| Formula | Space group | Functional | Remark | Result |
|---|---|---|---|---|
| Na2BaPb2TeSe3 | R3m | ML-r2SCAN+rVV10 | - | modulus of elasticity in shear 20.7 GPa |
| amorphous Si61P14H20O5 at 2.135 g/cm³ | - | ML-r2SCAN+rVV10 | a learned potential made the glass | Young's modulus 77 GPa |